Approximate values from a learned model for possibly hypothetical materials (not first-principles results).

ML-r²SCAN and HSE06 run on Sr2CuTeO6 (I4/mmm) finished: refr. index = 2.00
ML-HSE06 hybrid DFT run on Y3TeO6(BO3) (P63) finished: refr. index = 1.87